Estimated by a model fitted to DFT

ML-estimated r2SCAN+rVV10 run on Sr2GeSe4(100) (Ama2)/SnF3(110) (Fm-3m) interface finished: ideal work of separation (W_sep) = 0.7 J m⁻²
ML-estimated r2SCAN+rVV10 run on Pnma Ru4Si3(001) on P63/mmc Ti2GaN(0001) finished: ideal work of separation (W_sep) = 5.1 J m⁻²
ML-estimated r2SCAN+rVV10 run on Nb4O5(201) (P42/nmc)/Co2MnSi(111) (Fm-3m) interface finished: ideal work of separation (W_sep) = 2.9 J m⁻²
ML-estimated r2SCAN+rVV10 run on ZrGe2(010) (Cmcm)/DyH2(111) (Fm-3m) interface finished: ideal work of separation (W_sep) = 2.3 J m⁻²
ML-estimated r2SCAN+rVV10 run on R-3m CuAlO2(01-12) on P63/mmc InSe(0001) finished: ideal work of separation (W_sep) = 0.3 J m⁻²
ML-estimated r2SCAN+rVV10 run on Gd2BiO2(101) (I4/mmm)/Cd(0001) (P63/mmc) interface finished: ideal work of separation (W_sep) = 0.7 J m⁻²
ML-estimated r2SCAN+rVV10 run on TaB2(10-11) (P6/mmm)/SrAg5(10-10) (P6/mmm) interface finished: ideal work of separation (W_sep) = 1.9 J m⁻²
ML-estimated r2SCAN+rVV10 run on CoSi2(111) (Fm-3m)/NiGe(001) (Pnma) interface finished: ideal work of separation (W_sep) = 2.3 J m⁻²
ML-estimated r2SCAN+rVV10 run on NiSi(001) (Pnma)/SmRh(110) (Pm-3m) interface finished: ideal work of separation (W_sep) = 3.6 J m⁻²
ML-estimated r2SCAN+rVV10 run on CuSe2(010) (Pnnm)/NbRu(101) (P4/mmm) interface finished: ideal work of separation (W_sep) = 3.2 J m⁻²
ML-estimated r2SCAN+rVV10 run on Ni3N(10-11) (P6322)/GeTe(11-20) (R3m) interface (remark: this method failed a lab check: work of separation) finished: ideal work of separation (W_sep) = 2.7 J m⁻²
ML-estimated r2SCAN+rVV10 run on R-3m KPrS2(0001) on P63mc CdSe(0001)A finished: ideal work of separation (W_sep) = 0.4 J m⁻²